# ML estimates for materials that may not exist

According to ML-r2SCAN with HSE06's shift, non-crystalline (ZrO2)0.58(SiO2)0.332(Al2O3)0.036(SrO)0.052 (remark: a learned potential made the glass; this method failed a lab check) has an estimated Eg (Tauc) of 5.43 eV.

According to ML-r²SCAN, Al2MoO6 in P21/c has an estimated electronic band gap of 1.98 eV.

At the ML-RPBE level, the Hf2 N4 Y1 (011) surface in Cmcm shows a DFT-RPBE adsorption energy E_ads of N of 0.53 eV.

According to ML-r²SCAN, Ca3 H8 La1 in Pm-3m has a bulk modulus B of 53 GPa.

At the ML-r²SCAN level, FeBiS3 in Pnma shows an estimated electronic band gap of 0.68 eV.

At the ML-r2SCAN+rVV10 with HSE06 band edges level, Ag (100) deposited on SnO2 (100) (remark: this method failed a lab check) shows an electron Schottky barrier of -0.38 eV.

According to ML-LDA, the Co1 Ga3 Sc1 (210) surface in Pnma has a surface energy γ of 1.55 J/m^2.

According to ML-r2SCAN+rVV10, the Br2 Ti1 (0001) surface in P63/mmc has a VBM depth below vacuum of 4.25 eV.

At the ML-r²SCAN level, non-crystalline (SiO2)0.964(Ta2O5)0.036 (remark: a learned potential made the glass) shows an estimated band gap including tail states of 4.81 eV.

According to ML-r2SCAN with HSE06 band edges, MgY on Si(110) (remark: this method failed a lab check) has an electron Schottky barrier of 0.36 eV.

At the ML-r²SCAN level, Ag6 Al5 P3 Th1 in P1 shows a bare plasma frequency ωpl of 3.05 eV.

At the ML-r²SCAN level, the (0001) surface of YAu2Sc3 in P6/mmm shows an E_vac − EF of 3.04 eV.

At the ML model of a learned potential level, non-crystalline (SiO2)0.883(Y2O3)0.117 shows a density of 2.77 g/cm³.

According to an ML model of the study of adsorption in HSE06 (starting from r2SCAN+rVV10's structures), the Ir1 Mg2 O4 (110) surface in I4/mmm has a DFT-HSE06 adsorption energy of atomic hydrogen of -1.35 eV.

At the ML-r2SCAN with HSE06's shift level, non-crystalline (SiO2)0.699(TiO2)0.151(Nb2O5)0.075(HfO2)0.075 (remark: a learned potential made the glass; this method failed a lab check) shows an estimated Eg (Tauc) of 4.71 eV.

According to ML-HSEsol, Tl3Se4I in C2 has an estimated electronic band gap of 1.28 eV.